According to ML-r2SCAN meta-GGA, Zn3CoSe4 (P-4m2) has a hole mass (along c) of 1.31 m_e.
According to ML-r2SCAN+rVV10, RbK2Cu3Bi2 (R-3m, no. 166) has a hole mass (along c) of 0.57 m_e.